Approximate values from a learned model for materials that may not exist (not simulated directly).

| formula | space group | system | theory | remark | result |
|---|---|---|---|---|---|
| cubic MgPd (110)/cubic MgO (100) | - | - | ML-r²SCAN+rVV10 with HSE06 band edges | this method failed a lab check | Ec − EF at the interface 3.16 eV |
| Mo2Zn2VNbMg2 | #115 | - | ML-DFT-r2SCAN | - | modulus of rigidity (G) 61 GPa |
| YCu2/c-BN (110) metal-semiconductor junction | - | - | ML-r²SCAN with HSE06 band edges | this method failed a lab check | Ec − EF at the interface 2.54 eV |
| ZnPt9Al2 | P4/mmm | - | ML-DFT-r2SCAN | - | unscreened plasma frequency 4.92 eV |
| Pd2P3S | #60 | Co incorporated on the Pd sublattice, in the growth that favours it most | ML-r²SCAN+rVV10 with HSE06 band edges | further charges may be stable | formation energy with the Fermi level at midgap 0.71 eV |
| Ca10LuIn3Pt2 | P4/mmm | - | ML-DFT-r2SCAN | - | unscreened plasma frequency 2.21 eV |
| Sr2MnPt4Sb3 (strontium manganese platinum antimonide) | #160 | - | ML-DFT-r2SCAN | - | predicted energy band gap 0.00 eV |
| CsRbSn2P2 (cesium rubidium tin phosphide) | #11 | (10-1) slab, from the bulk band edges | ML-DFT-r2SCAN | - | valence band maximum below the vacuum level 2.72 eV |